Calculated results with some random noise added

1. ferroelectric orthorhombic HfO$_2$, vacancy–F complex (Vac$_{\mathrm{O}}$–F$_{\mathrm{O}}$): approximate hybrid DFT (HSE06) donor level (1+/0) above E$_v$ 5.4 eV
2. monoclinic ZrO$_2$, Mg–Ca complex (Mg$_{\mathrm{Zr}}$–Ca$_{\mathrm{Zr}}$): approximate hybrid DFT (HSE06) (remark: the host may rearrange around Ca_Zr–Mg_Zr(0); the host may rearrange around Ca_Zr–Mg_Zr(-1)) acceptor level (0/1-) above E$_v$ 1.44 eV